Throughout this document, values are a machine-learned model's estimates of what the named functional would produce, not calculations or measurements. Some random noise has been added.

Within estimated HSE06 hybrid DFT, the Eb (neutral defects, energy cost of separating the pair) for a Cu interstitial adjacent to a S interstitial in α-tin(II) oxide (No. 129) comes to about 0.6 eV.
The complex binding energy (energy released on pairing) for neutral defects for the complex formed by P on the Sb site and an interstitial Li atom (P_Sb–Li_i) in GaSb-I, according to estimated HSE06 hybrid DFT, is about 0.2 eV.
Modelling Te at a site normally held by Si placed at the NiAs (NiAs type)-on-SiGe(100) interface (remark: an idealized interface) with estimated r2SCAN meta-GGA, one finds that the segregation energy (best interface site versus semiconductor bulk, negative values favour pile-up) is about -2.11 eV.
As for the interface between Pt₃Sn(111) and S-terminated Ti₂SC(0001) containing N impurities at 4.3e14 cm⁻² (remark: this method has passed no lab check, and failed one on pairs that react), the relaxed work of separation with estimated r2SCAN+rVV10 comes out at 1.0 J m⁻².
The work of separation that estimated r2SCAN meta-GGA assigns to the Au(001)/NaF(001) stack with 5.7 atoms of H per square nanometre between the layers (remark: not checked against measurements) is about 0.2 J m⁻².
If you need the relaxed interfacial work of separation for Pd(001) on BaO-terminated BaTiO₃(001) with 6.3 atoms/nm² of H trapped beneath the film (remark: this method failed a lab check: a work of adhesion's change between two substrates), estimated r2SCAN+rVV10 gives 1.2 J m⁻².
Method: estimated HSE06 hybrid DFT; property: binding energy (positive if they attract) (between neutral defects); structure: the zirconium interstitial complexed with the aluminum interstitial in GaAs; value: 1.0 eV.
Result for Ge containing a single Cl interstitial attached to a complex of one vacancy and two Se on adjoining lattice sites, estimated HSE06 hybrid DFT level, neutral-interstitial binding energy: 2.46 eV.
Question: For O on Ge's site next to interstitial Zr in zinc-blende SiGe (F-43m, an ordered alloy), what is the E_bind for neutral defects (positive if bound) in estimated HSE06 hybrid DFT? Answer: 2.54 eV.
The predicted E_b (neutral pair from neutral constituents, > 0 is attractive) for Sc on Si's site next to interstitial Fe in diamond cubic Si (Fd-3m), using estimated HSE06 hybrid DFT, is 2.14 eV.
According to estimated r2SCAN meta-GGA, the relaxed work of separation (cost per unit area of detaching the film, with the impurity on the more favourable face) for the Cd(0001)/B-terminated Mo₂B(001) junction incorporating S at a dose of 4.1e14 cm^-2 (remark: not checked against measurements) equals about 0.4 J m⁻².
Method: estimated HSE06 hybrid DFT; property: interstitial trapping energy; structure: Pt at an interstitial site trapped by a dopant-vacancy complex of composition SeV in diamond cubic Si (Fd-3m, cubic) (remark: all defects neutral); value: 4.03 eV.
The estimated r2SCAN meta-GGA number for the relaxed work of separation of the RuAl(110)/YB₂(101̄1) stack with 7.4 atoms/nm² of H between the layers (remark: not checked against measurements) is 2.12 J m⁻².
Here the binding energy (positive if they attract) (between neutral defects) for Bi on O's site next to interstitial Ag in HfO2 (Pca21) is given by estimated HSE06 hybrid DFT as about 4.0 eV.
The estimated r2SCAN+rVV10 functional places the interfacial work of separation (both surfaces relaxed, impurity retained by the one that binds it more strongly) for a film of Os(0001) on rutile-structured GeO₂(110) with Al at an areal density of 7.0 nm^-2 at the interface (remark: this method failed a lab check: a work of adhesion's change between two substrates) at 2.02 J m⁻².
The work of separation after relaxation for W-terminated W₂B(001) covered first with a sheet density of 7.0e14 Zr atoms per cm² and then with Sn(100) (remark: this method has passed no lab check, and failed one on pairs that react), according to estimated r2SCAN+rVV10, is about 2.9 J m⁻².
With the estimated HSE06 hybrid DFT functional, the association energy (> 0 is attractive) for neutral defects for a pair made of P at the N position and As at the N position in β-Si3N4 (P63/m) works out to about 0.4 eV.
